These calculated values have been blurred a little, so none is exact

Task: estimate the approximate HSE06 result for a C–Fe defect pair (C$_\text{Si}$–Fe$_\text{i}$) in diamond cubic Si in #227.
Answer: pairing energy (positive means attraction) for C$_\text{Si}^{×}$ + Fe$_\text{i}^{×}$ → (C$_\text{Si}$-Fe$_\text{i}$)$^{×}$ 0.26 eV

Task: estimate the approximate HSE06 result for a vacancy of Zn next to interstitial H in InGaZnO4 in P2/m (an ordered alloy) (remark: the host may rearrange around v_Zn(0)).
Answer: pairing energy (positive means attraction) for neutral defects 3.5 eV

Q: What does approximate HSE06 give for a vacancy–H defect pair (V$_\text{Te}$–H$_\text{i}$) in ZnTe in #216 (remark: v_Te–H_i can rearrange into a lower defect; v_Te can rearrange into a lower defect)?
A: The pairing energy (positive means attraction) for V$_\text{Te}^{×}$ + H$_\text{i}^{•}$ → (V$_\text{Te}$-H$_\text{i}$)$^{•}$ is 1.79 eV.

Q: What does approximate HSE06 give for F on O's site next to Li on Mg's site in MgO in Fm-3m?
A: The pairing energy (positive means attraction) for F$_\text{O}^{•}$ + Li$_\text{Mg}$′ → (F$_\text{O}$-Li$_\text{Mg}$)$^{×}$ is 0.39 eV.

Task: estimate the approximate HSE06 result for a B–Cl defect pair (B$_\text{C}$–Cl$_\text{C}$) in 4H-SiC in #186.
Answer: pairing energy (positive means attraction) for neutral defects 3.11 eV

Task: estimate the approximate HSE06 result for a Cl–Ti defect pair (Cl$_\text{S}$–Ti$_\text{Mo}$) in 2H-MoS$_2$ in #194.
Answer: pairing energy (positive means attraction) for neutral defects 1.89 eV

Q: What does approximate HSE06 give for a W–H defect pair (W$_\text{Hf}$–H$_\text{i}$) in ordered Hf$_{0.5}$Zr$_{0.5}$O$_2$ in #7 (alloy in an ordered configuration)?
A: The pairing energy (positive means attraction) for W$_\text{Hf}^{×}$ + H$_\text{i}^{•}$ → (W$_\text{Hf}$-H$_\text{i}$)$^{•}$ is 0.34 eV.

Task: estimate the approximate HSE06 result for a vacancy–vacancy defect pair (V$_\text{O}$–V$_\text{O}$) in m-HfO$_2$.
Answer: pairing energy (positive means attraction) for V$_\text{O}$′′ + V$_\text{O}$′ → (V$_\text{O}$-V$_\text{O}$)′′′ 0.6 eV

Task: estimate the approximate HSE06 result for a C–N defect pair (C$_\text{Al}$–N$_\text{O}$) in α-Al$_2$O$_3$ in #167.
Answer: pairing energy (positive means attraction) for C$_\text{Al}^{•}$ + N$_\text{O}$′ → (C$_\text{Al}$-N$_\text{O}$)$^{×}$ 2.9 eV

Q: What does approximate HSE06 give for a Be–S defect pair (Be$_\text{B}$–S$_\text{N}$) in cubic BN?
A: The pairing energy (positive means attraction) for Fermi level in the middle of the gap is 0.85 eV.

Task: estimate the approximate HSE06 result for a Ge–S defect pair (Ge$_\text{C}$–S$_\text{C}$) in cubic diamond (C).
Answer: pairing energy (positive means attraction) for Fermi level at the valence band maximum -0.43 eV

Task: estimate the approximate HSE06 result for a F–Mg defect pair (F$_\text{O}$–Mg$_\text{Al}$) in rhombohedral LaAlO$_3$ in #167.
Answer: pairing energy (positive means attraction) for Fermi level at the conduction band minimum 0.14 eV